Surrogate-model predictions

Zr$_{Al}$-Fe$_{Al}$ in wurtzite AlN was studied in ML-predicted HSE06, where its binding energy (positive if they attract) (Fe_Al(-1) + Zr_Al(0) → Fe_Al–Zr_Al(-1)) equals 0.64 eV.

A vanadium interstitial adjacent to a Cr interstitial in diamond cubic Si (Fd$\bar{3}$m) was studied in ML-predicted HSE06, where its binding energy (positive if they attract) (Fermi level at the valence band's top) equals -0.1 eV.

Within ML-estimated HSE06, Nb$_{B}$-Mn$_{B}$ in h-BN (P6$_{3}$/mmc) is found to have a binding energy (positive if they attract) (Mn_B(-1) + Nb_B(-1) → Mn_B–Nb_B(-2)) of 0.88 eV.

V$_{Zr}$-Ca$_{Zr}$ in monoclinic ZrO$_{2}$ (P2$_{1}$/c) was studied in ML-predicted HSE06, where its binding energy (positive if they attract) (Ca_Zr(-2) + v_Zr(-4) → Ca_Zr–v_Zr(-6)) equals -1.05 eV.

Hf$_{Sn}$-Ba$_{Sn}$ in rutile SnO$_{2}$ was studied in ML-HSE06, where its binding energy (positive if they attract) (between neutral defects) equals 0.51 eV.

Within estimated HSE06, Ta$_{Hf}$-Mn$_{Hf}$ in baddeleyite-type HfO$_{2}$ is found to have a binding energy (positive if they attract) (Mn_Hf(+2) + Ta_Hf(+1) → Mn_Hf–Ta_Hf(+3)) of -0.31 eV.

Within ML-HSE06, Y$_{Ga}$-F$_{N}$ in wurtzite GaN (P6$_{3}$mc) is found to have a binding energy (positive if they attract) (F_N(+2) + Y_Ga(0) → F_N–Y_Ga(+2)) of 0.51 eV.

Within ML-predicted HSE06, O$_{i}$-Bi$_{C}$ in 4H-SiC (P6$_{3}$mc) is found to have a binding energy (positive if they attract) (Bi_C(+1) + O_i(-2) → Bi_C–O_i(-1)) of 1.76 eV.